# Surrogate-model predictions for possibly hypothetical materials (not calculations)

formula & theory & remark & E [GPa] \\
\hline
amorphous 64K2O–23Ta2O5–13La2O3 (mol%) & ML-r2SCAN+rVV10 & a learned potential made the glass & 37.3 \\
amorphous 36.1Y2O3–27.9Al2O3–36.1SiO2 (mol%) & ML-r2SCAN+rVV10 & a learned potential made the glass & 109 \\
amorphous 92.3In2O3–7.7CaO (mol%) & ML-r2SCAN+rVV10 & a learned potential made the glass & 108 \\
amorphous 96.9SiO2–3.1Li2O (mol%) & ML-r2SCAN+rVV10 & a learned potential made the glass & 69 \\
amorphous Sb70Te30 & ML-r2SCAN+rVV10 & a learned potential made the glass & 26.7 \\
amorphous Lu0.83Al0.17O1.054N0.297 & ML-r2SCAN+rVV10 & a learned potential made the glass & 124 \\
amorphous Si0.83Mg0.17O1.471N0.239 & ML-r2SCAN+rVV10 & a learned potential made the glass & 93 \\
amorphous Fe68B30N2 oxynitride with 20% N & ML-r2SCAN+rVV10 & a learned potential made the glass & 89 \\
amorphous B58N35H7 (2.564 g/cm3) & ML-r2SCAN+rVV10 & a learned potential made the glass & 335 \\
amorphous Al69Si31 oxynitride with 40% N & ML-r2SCAN+rVV10 & a learned potential made the glass & 181 \\
amorphous 79WO3–21TiO2 (mol%) & ML-r2SCAN+rVV10 & a learned potential made the glass & 43.4 \\
amorphous C49H51 (2.391 g/cm3) & ML-r2SCAN+rVV10 & a learned potential made the glass & 355 \\
amorphous Zr48Ti26Hf26 & ML-r2SCAN & a learned potential made the glass; the modulus is about 15% above a fully relaxed glass's & 71 \\
amorphous 46Ta2O5–33.6HfO2–20.4ZrO2 (mol%) & ML-r2SCAN+rVV10 & a learned potential made the glass & 108 \\
amorphous Fe54Hf27Si19 oxide & ML-r2SCAN+rVV10 & a learned potential made the glass & 100 \\
amorphous 47.5GeO2–16.9In2O3–27.5WO3–8.1Ga2O3 (mol%) & ML-r2SCAN+rVV10 & a learned potential made the glass & 63 \\
amorphous Si82Ni18 oxide & ML-r2SCAN+rVV10 & a learned potential made the glass & 67 \\
amorphous Hf33Ga5Se54Te8 & ML-r2SCAN+rVV10 & a learned potential made the glass & 50.4 \\
amorphous B48C38H14 (1.688 g/cm3) & ML-r2SCAN+rVV10 & a learned potential made the glass & 144 \\
amorphous Sb16Ge8Se62Te14 & ML-r2SCAN+rVV10 & a learned potential made the glass & 17.1 \\
amorphous 52.9Ga2O3–31.9SnO2–15.1In2O3 (mol%) & ML-r2SCAN+rVV10 & a learned potential made the glass & 122 \\
amorphous 61.1SiO2–28.5B2O3–10.4P2O5 (mol%) & ML-r2SCAN+rVV10 & a learned potential made the glass & 44.9 \\
amorphous Si65Ta22O13 (2.239 g/cm3) & ML-r2SCAN+rVV10 & a learned potential made the glass & 122 \\
amorphous Al60Hf18La14C8 oxide & ML-r2SCAN+rVV10 & a learned potential made the glass & 124 \\